BaSnO₃/SrHfO₃ on a (001) SrHf₀.₅Ti₀.₅O₃ substrate by an ML model of a dielectric-dependent hybrid + spin-orbit coupling (remark: this method failed a lab check) -> hole barrier from the first layer into the second -0.22 eV
SrCr₂MnSe₆ (R3) by ML-r2SCAN+U (remark: without LO-TO splitting) -> top optical phonon 258 cm⁻¹
bilayer of MoAg₂S₄ by ML-r2SCAN+rVV10 (remark: this method failed a lab check) -> work of separation 0.247 J/m²
Ga₂Ge₂O₇ (C2/m), (111) face, from the bulk band edges by ML-DFT-HSE06 -> ionization potential 9.01 eV